Estimates, from a fitted model

Columns: ML-estimated Young's modulus [GPa]; ML-estimated bulk modulus [GPa]
Fe0.8Mn0.2Pt [P4/mmm]: 230 206
Ti0.19V0.81C: 470 274
Ti4NiN4Ga: 290 216
TiNb4CNi4: 240 225
Ba2NiN2: 63 52
Sb2S5: 31 18.3
Yb0.11Sc1.89Si2O7 [C2/m]: 220 176
MnP2: 310 137